Neither calculated nor measured, every value below is a machine-learned model's estimate of what the named method would find. Some random noise has been added.

Result for the Be_Si substitutional defect at the interface that SiGe(110) forms with Y3Si5 (remark: an idealized interface), ML-predicted r2SCAN level, bulk-to-interface transfer energy (dopant energy at the best interface site minus that in the semiconductor): -1.4 eV.
The pairing energy (isolated neutral defects minus neutral pair, positive if bound) for the Co interstitial next to the Li_Al substitutional defect in α-Al2O3, according to ML-predicted HSE06, is 8.2 eV.
Checked the ML-predicted r2SCAN best-site segregation energy (interface minus semiconductor interior) for the Yb/Si(111) interface with S at a site normally held by Si (remark: an idealized interface) and got -1.7 eV.
Within ML-predicted HSE06, the neutral binding energy (referenced to the two isolated neutral defects, positive if pairing is favoured) for the first-neighbour pair formed by interstitial Zn and an interstitial Pt atom in zinc-blende InP comes to 1.00 eV.
For the 1NN complex of the V_S defect with an added Zn atom on top of the layer in monolayer WS2, the binding energy (energy released when two neutral defects form a neutral pair) at the ML-predicted HSE06 level of theory is 3.07 eV.
The predicted solute segregation energy (energy with the dopant at its preferred interface site less that with it in the semiconductor) for an extra Fe atom between lattice sites at the buried interface of NbN (rock salt)-covered Si(001) (remark: an idealized interface), using ML-predicted r2SCAN, is about -1.3 eV.
The entry for interstitial W with Ta at a site normally held by Zr as its nearest neighbour in zircon, ZrSiO4 (remark: all defects neutral) records the ML-predicted HSE06 pair binding energy as 0.47 eV.
The work of adhesion (energy per area to part the interface into relaxed surfaces, leaving the impurity where the energy is lower) that ML-predicted r2SCAN+rVV10 assigns to the Au(111)/Ti-ended 211 MAX-type Ti2SC(0001) junction incorporating 12.9 atoms of B per square nanometre (remark: this method has passed no lab check, and failed one on pairs that react) is 3.12 J/m2.
This section concerns monolayer MoTe2 with an extra Zn atom on the monolayer sitting right next to an adsorbed vanadium atom (remark: all defects neutral), whose defect-pair binding energy in ML-predicted HSE06 is 0.9 eV.
The ML-predicted r2SCAN prediction for the interfacial segregation energy (energy at the preferred interface site, taking the semiconductor interior as zero) of substitutional Al at the interface that Si(111) forms with Rh2Sn (remark: an idealized interface) is -1.8 eV.
With exchange and correlation described by ML-predicted r2SCAN, the work of separation (relaxed separated slabs minus the joined interface, per unit area, with the impurity on its preferred side) for an overlayer of Ir(111) on Pt-ended PtCoO2(0001) (delafossite structure) with O at a dose of 1.0e15 cm^-2 at the buried interface (remark: not checked against measurements) is 2.4 J/m².
